Estimates from a network trained on simulations for possibly hypothetical materials (not calculations).

compound	space group	system	method	remark	result
P in Al at 550 K	-	-	ML-r2SCAN meta-GGA	-	ΔG<sub>seg</sub> at grain boundaries -0.6 eV
LaLuS3	Pnma	(101) surface	ML-r2SCAN meta-GGA	-	γ<sub>surf</sub> 0.8 J m-2
SiP	Cmc2<sub>1</sub>	Ge<sub>P</sub> center, defect formation energy minimized over growth conditions	ML-r²SCAN+rVV10 with HSE06 band edges	further charges may be stable	defect formation energy at mid-gap 0.9 eV
SrB<sub>4</sub>O<sub>7</sub>(111) slab	Pmn2<sub>1</sub>	-	ML-r2SCAN meta-GGA	-	γ<sub>surf</sub> 1.1 J m-2
Al3Cu on amorphous ZrO2	-	-	ML-r2SCAN meta-GGA	a learned potential made the glass; this method failed a lab check	effective work function 3.6 eV
GaAsO<sub>4</sub>	P3<sub>1</sub>21	H<sub>i</sub> center	ML-HSE06 hybrid DFT	further charges may be stable	(+/0) CTL above the VBM 4.5 eV
MnNb<sub>2</sub>V<sub>3</sub>Zn<sub>2</sub>Sb<sub>2</sub>O<sub>20</sub>	P4<sub>2</sub>nm	evaluated at temperature T = 300 K	ML-r²SCAN+U	-	lattice thermal conductivity κ<sub>l</sub> in the absence of isotopic disorder 5 W m⁻¹ K⁻¹
Cu<sub>2</sub>AuPSe<sub>4</sub>(102) slab	I-42m	-	ML-r2SCAN meta-GGA	-	γ<sub>surf</sub> 0.2 J m-2
Fm-3m KCl(100) on F-43m SiGe(110)	-	-	ML-r²SCAN+rVV10	this method failed a lab check	work of separation W<sub>sep</sub> 0.2 J m-2
TiRhZn<sub>5</sub>	P4/mmm	-	ML-r2SCAN meta-GGA	-	heat of formation -0.3 eV/atom
amorphous H44C38Si18 at 2.298 g/cm³	-	-	ML-r2SCAN meta-GGA	a learned potential made the glass	static k value 6.6
ThS<sub>2</sub>	P6<sub>3</sub>/mmc	Ta<sub>Th</sub> center	ML-r²SCAN+rVV10 with HSE06 band edges	further charges may be stable	acceptor ionization energy (0/-) 2.3 eV